Calculated results with some random noise added

Crystal  Symmetry  Case  Theory  Remark  Result
m-hafnium oxide  -  missing oxygen atom complexed with a silicon substitutional on hafnium (VO–SiHf)  approximate DFT-HSE06  -  binding energy of the complex for (Si_Hf–v_O)⁻¹ from Si_Hf⁻¹ + v_O⁰ (isolated defects minus complex) 1.12 eV
wurtzite GaN  P63mc  Be on Ga's site next to Zn on Ga's site  approximate DFT-HSE06  the host may rearrange around Be_Ga–Zn_Ga(+1)  binding energy of the complex for (Be_Ga–Zn_Ga)⁺¹ from Be_Ga⁰ + Zn_Ga⁰ + h⁺ (isolated defects minus complex) 0.92 eV
4H-silicon carbide  #186  native carbon interstitial complexed with an aluminum substitutional on silicon (Cᵢ–Al_Si)  approximate DFT-HSE06  -  binding energy of the complex for (Al_Si–Cᵢ)⁺¹ from Al_Si⁻¹ + Cᵢ⁺² (isolated defects minus complex) 1.28 eV